Machine-learning estimates for known or invented materials (not simulated directly).

* hexagonal LaRh$_2$Sn [P6$_3$/mmc]: ML-DFT (r2SCAN) formation energy -0.75 eV per atom
* rhombohedral LaGe$_2$Si$_6$O [R$\bar{3}$m]: ML-DFT (r2SCAN) bulk modulus 91 GPa
* orthorhombic Sr$_3$AlP$_3$ [Pnma], $\mathrm{H_{i}}$ center, under the most favorable growth conditions for the defect: ML-r²SCAN with HSE06 band edges (remark: further charges may be stable) formation energy with Fermi level in mid gap 0.82 eV
* Yb3Ge5 on 3C-SiC(001): ML-DFT (r2SCAN) interface energy 1.95 J/m²
* orthorhombic Li$_2$PdO$_2$(001) covered by tetragonal BiOBr(001): ML-r²SCAN+rVV10 with HSE06 band edges valence offset (film less substrate) -2.22 eV
* film of cubic NdHg(100) on cubic ZnS(110): ML-r²SCAN+rVV10 with HSE06 band edges (remark: this method failed a lab check; 4f levels left out) electron barrier 0.97 eV
* cubic CaSe (calcium selenide) [Fm$\bar{3}$m], $\mathrm{F_{Se}}$ center: ML-hybrid DFT (HSE06) (remark: further charges may be stable) transition level above valence band (+1/0) 2.90 eV
* a-Fe$_{0.67}$P$_{0.22}$La$_{0.11}$: ML-DFT (r2SCAN) (remark: a learned potential made the glass; the modulus is about 15% above a fully relaxed glass's) Young's modulus 106 GPa